Estimates, from a fitted model

compound | ML-estimated direct band gap [eV]
GeP$_3$Sr$_2$, 1.54
samarium gadolinium copper sulfide (Sm$_{0.95}$Gd$_{0.05}$Cu$_3$S$_3$), 1.91
Zn0.88Fe0.12O (Fm-3m), 2.91
lithium holmium magnesium selenide (LiHoMgSe$_3$), 3.15
GeO, 3.17
Ge$_3$IrP$_3$, 1.61
cesium sulfide (Cs$_7$S$_2$), 2.10
Na6ZnS4, 3.62